Predictions of a model fitted to DFT for materials that may not exist (not calculations).

Al on Mg's site in MgZnO2 [R-3m] was studied in ML-DFT-HSE06 (remark: further charges may be stable), where its trap level Et − Ev (+1/0) equals 4.48 eV.
the MoN-terminated δ-MoN-type MoN(11−20)–Hf(0001) interface was studied in ML-r2SCAN+rVV10 (remark: this method failed a lab check), where its work of separation W_sep equals 4.89 J/m^2.
ML SnSe2 contacted by Au(100) was studied in ML-r2SCAN+rVV10, where its unrelaxed work of adhesion equals 0.96 J/m^2.
Within ML-DFT-r2SCAN, Zr3W2N8 [#64] is found to have a shear elastic modulus of 75 GPa.
Y2MoC3 [#139] was studied in ML-r2SCAN, quasi-harmonic to first order, where its mean linear thermal expansion coefficient at room temperature from r2SCAN equals 7.5 10⁻⁶/K.
Within ML-r2SCANh, YSbS3 [P21/c] is found to have an optical dielectric constant of 6.91.
Within ML-r2SCAN+rVV10, Fr2CeCl6 (0001) [#164] is found to have a surface energy σ of 0.18 J/m^2.
Within ML-DFT-r2SCAN, K6Rb2Ta2AuO6F9 [P3] is found to have an ε_elec from r2SCAN of 2.41.
Within ML-r2SCAN+rVV10, BaSeTeGa [R3m] is found to have a plasma frequency ωp of 2.78 eV.
InSe(0001) (P6_3/mmc) deposited on BiScO3(010) was studied in ML-r2SCAN+rVV10 with HSE06 band edges, where its valence band offset of InSe with respect to BiScO3 equals 1.22 eV.
Within ML-DFT-r2SCAN, Ta in Ti at 900 K is found to have a grain boundary segregation free energy of -0.20 eV.
Within ML-r2SCAN+rVV10, Ba3Mg3TaSb3F6 (0001) [#156] is found to have an ionization potential (IP) of 2.59 eV.
a-Ga8Ge17Si6As10S59 was studied in an ML model of a learned potential, where its density equals 2.79 g/cm3.
A Nb substitutional on Zr (NbZr) in Ba2ZrO4 [#139] was studied in an ML model of the study of a defect (r2SCAN, against HSE06's band edges, with one trapped carrier's self-interaction removed) (remark: further charges may be stable), where its E_form (mid-gap Fermi level, growth conditions favoring the defect) equals -0.89 eV.
Within ML-r2SCAN+rVV10, a-(WO3)0.48(SiO2)0.31(ZrO2)0.21 (remark: a learned potential made the glass) is found to have a formation energy of -2.66 eV/atom.
Within ML-r2SCAN+U, Ni2SiO4 spinel is found to have an αV/3 at room temperature of 5.7 10⁻⁶/K.
Within ML-DFT-r2SCAN, BaYAu2Zn2 [#164] is found to have a predicted E_gap of 0.00 eV.
Within ML-DFT-HSE06, KThS2F [#115] is found to have a predicted E_gap of 3.44 eV.
Within an ML model of a learned potential, a-Ge0.94Y0.06O1.532N0.292 is found to have a density of 3.68 g/cm3.
Within ML-HSE06 + spin-orbit coupling, Al0.5625Ga0.4375As0.9375P0.0625/GaAs0.9375P0.0625, strained to GaAs (110) (remark: this method failed a lab check) is found to have a conduction band offset of GaAs0.9375P0.0625 with respect to Al0.5625Ga0.4375As0.9375P0.0625 of -0.29 eV.
Within ML-DFT-r2SCAN, BaZn15S16 (11-20) [#186] is found to have a surface energy σ of 0.46 J/m^2.
Cr2Mn5N2 (10-1) [#12] was studied in ML-DFT-r2SCAN, where its work function equals 3.82 eV.
Si on P's site in LaZn3P3 [Pnma] was studied in an ML model of the study of a defect (r2SCAN+rVV10, against HSE06's band edges) (remark: further charges may be stable), where its E_form (mid-gap Fermi level, growth conditions favoring the defect) equals 1.03 eV.
Within ML-r2SCAN+rVV10, SnBaGaTe5 [#140] is found to have an E_form of -0.68 eV/atom.